Estimated by a model fitted to DFT

The ($\mathrm{Ta_{Zr}}$ + $\mathrm{In_{Zr}}$) complex in baddeleyite (zirconium dioxide) was studied in ML-estimated HSE06 (remark: shallow levels aren't counted), where its ε(1+/2+) − E$_v$ equals 0.28 eV.